Estimates for ideal, clean interfaces

{"formula": "R-3c NdAlO3(10-14) on P-43m Cu3NbS4(110)", "xc": "ML-estimated r2SCAN+rVV10", "interfacial work of separation [J/m2]": 1.17}
{"formula": "Mo2C (101) [Pbcn]/Pr2O2Te (101) [I4/mmm]", "xc": "ML-estimated r2SCAN+rVV10", "remark": "this method failed a lab check: work of separation", "interfacial work of separation [J/m2]": 1.81}
{"formula": "I4/mmm ZrAl3(101) on P4mm BaTiO3(110)", "xc": "ML-estimated r2SCAN+rVV10", "remark": "this method failed a lab check: work of separation", "interfacial work of separation [J/m2]": 1.77}
{"formula": "CaTi2O4 (010) [Cmcm]/YZn (110) [Pm-3m]", "xc": "ML-estimated r2SCAN+rVV10", "interfacial work of separation [J/m2]": 2.11}
{"formula": "Be(0001) on TiN(110) (rock salt structure)", "xc": "ML-estimated r2SCAN+rVV10", "remark": "this method has passed no lab check, and failed one on pairs that react", "interfacial work of separation [J/m2]": 2.86}
{"formula": "P43212 Cu2S(101) on I4/mmm Sr3Ti2O7(001)", "xc": "ML-estimated r2SCAN+rVV10", "interfacial work of separation [J/m2]": 0.76}
{"formula": "YSi2 (001) [I41/amd]/CuPN2 (101) [I-42d]", "xc": "ML-estimated r2SCAN+rVV10", "remark": "this method failed a lab check: work of separation", "interfacial work of separation [J/m2]": 2.48}
{"formula": "CrB (010) [Cmcm]/Sb (01-15) [R-3m]", "xc": "ML-estimated r2SCAN+rVV10", "interfacial work of separation [J/m2]": 2.56}
{"formula": "SrF2 (110)/Cd (0001) interface", "xc": "ML-estimated r2SCAN+rVV10", "remark": "this method failed a lab check: a work of adhesion's change between two substrates", "interfacial work of separation [J/m2]": 0.34}
{"formula": "Ag3Sn (100) [Pmmn]/ThRh3 (111) [Pm-3m]", "xc": "ML-estimated r2SCAN+rVV10", "interfacial work of separation [J/m2]": 2.88}
{"formula": "PrHg (110) [Pm-3m]/BaSiN2 (010) [Cmce]", "xc": "ML-estimated r2SCAN+rVV10", "remark": "this method failed a lab check: work of separation", "interfacial work of separation [J/m2]": 0.64}
{"formula": "Pd3P2S8 (0001) [P-3m1]/Li2CeN2 (0001) [P-3m1]", "xc": "ML-estimated r2SCAN+rVV10", "interfacial work of separation [J/m2]": 0.37}
{"formula": "WC (11-20) [P-6m2]/SmRh (111) [Pm-3m]", "xc": "ML-estimated r2SCAN+rVV10", "interfacial work of separation [J/m2]": 3.86}
{"formula": "YB2 (11-20) [P6/mmm]/Ta2B (101) [I4/mcm]", "xc": "ML-estimated r2SCAN+rVV10", "interfacial work of separation [J/m2]": 4.09}
{"formula": "SrNbO3 (010) [Pnma]/Sr3Sn2O7 (100) [Cmcm]", "xc": "ML-estimated r2SCAN+rVV10", "remark": "this method failed a lab check: work of separation", "interfacial work of separation [J/m2]": 3}
{"formula": "P4/mbm Nb3B2(110) on Fm-3m K2S(110)", "xc": "ML-estimated r2SCAN+rVV10", "remark": "this method failed a lab check: work of separation", "interfacial work of separation [J/m2]": 1.11}
{"formula": "Pnma SrCaSi(001) on C2/m As2Te3(001)", "xc": "ML-estimated r2SCAN+rVV10", "interfacial work of separation [J/m2]": 1.49}
{"formula": "YMg (110) [Pm-3m]/ZnSnSb2 (110) [I-42d]", "xc": "ML-estimated r2SCAN+rVV10", "remark": "this method failed a lab check: work of separation", "interfacial work of separation [J/m2]": 1.91}
{"formula": "Fd-3m LuIr2(110) on P4/mmm TlAlF4(001)", "xc": "ML-estimated r2SCAN+rVV10", "remark": "this method failed a lab check: work of separation", "interfacial work of separation [J/m2]": 0.78}
{"formula": "IrO2 (100) [P42/mnm]/ZnSnF6 (01-12) [R-3]", "xc": "ML-estimated r2SCAN+rVV10", "remark": "this method failed a lab check: work of separation", "interfacial work of separation [J/m2]": 1.27}
{"formula": "Cu2GeTe3 (010) [Imm2]/NaN3 (11-20) [R-3m]", "xc": "ML-estimated r2SCAN+rVV10", "remark": "this method failed a lab check: work of separation", "interfacial work of separation [J/m2]": 0.34}
{"formula": "Ru2Si (100) [Pnma]/SrTiO3 (110) [Pm-3m]", "xc": "ML-estimated r2SCAN+rVV10", "remark": "this method failed a lab check: work of separation", "interfacial work of separation [J/m2]": 1.58}
{"formula": "Ta2Se (001) [P4/nmm]/Pt (100) [Fm-3m]", "xc": "ML-estimated r2SCAN+rVV10", "interfacial work of separation [J/m2]": 1.68}
{"formula": "FeRh (100) [Pm-3m]/Sn (110) [I41/amd]", "xc": "ML-estimated r2SCAN+rVV10", "interfacial work of separation [J/m2]": 2.81}